Surrogate-model predictions

crystal  space group  system  theory  remark  (+2/+1) level measured from the valence band maximum [eV]
wurtzite ZnO  P63mc  complex of the Mg-on-Zn substitution and Ti substituting for Zn at nearest-neighbour separation  surrogate HSE06  shallow levels aren't counted  2.31